Calculated results with some random noise added

monoclinic HfO2 (space group P21/c), C on O's site next to C on O's site / approximate DFT-HSE06 (remark: a level of C_O–C_O may be missing) / binding energy of the complex (neutral pair from neutral constituents, energy cost of separating the pair): 5.29 eV
β-Ga2O3 (space group C2/m), Zn on Ga's site next to a vacancy of Ga / approximate DFT-HSE06 (remark: Zn_Ga–v_Ga can rearrange into a lower defect; v_Ga can rearrange into a lower defect) / binding energy of the complex (neutral pair from neutral constituents, energy cost of separating the pair): 0.47 eV